Estimates, from a fitted model

Each compound, then its ML-estimated hardness [GPa]
CTa₀.₈V₀.₂: 34.5
BiC3Cl9: 0.97
Hg₃O₂F₂: 1.55
Mn1.978Sr0.172Ir5B2: 7.7
Fe0.91Mn0.09As: 6.2
GeGa2SiSe6: 2.66
Co₀.₈₆Te₀.₈Se₀.₂: 3.76
intermetallic MgTl₃: 0.446
intermetallic Nb₄AlIn₃: 4.80
YRh3N: 5.1
MnSiSe₃: 2.21
intermetallic ZnCo₂: 2.90
MgSiN2Yb0.017Ho0.003O0.03: 16.6
AlZnAuO4: 9.2
YbCrB4 (space group Pbam): 21.4
La₂SnH (lanthanum tin hydride): 2.69
TmAu₃C₃ (thulium gold carbide) (space group P6₃/mmc): 3.86
Ta₃Si₀.₉Ge₀.₁: 13.9
Rb6Tm4Si6S21: 2.31
B₅SnH₁₁C₃: 2.01
Ti₅.₀₂₄Mn₀.₃₇₇₆Si₂.₅₀₄O₀.₀₉₄₄: 12.5
Mn₀.₅₅V₂.₄₅Si (manganese vanadium silicide): 12.2
Ni₀.₀₃SiFe₂.₉₇: 5.4
LiGe₆Os₆: 8.9
intermetallic Zr₂FeAl: 7.6
Nb₁.₅₅Ge₂.₄₅ (niobium germanide): 8.2
SP₂: 1.77
Fe₂Bi₃I₁₃ (iron bismuth iodide): 0.78
Cu₂ZnSnS₀.₅₇Se₃.₄₃ (space group I4̄): 2.56
Gd₆Pt₆Ru₂O₂₅ (gadolinium platinum ruthenium oxide): 10.4
CdBRe: 7.7
La₂TbInCu₄Rh: 3.89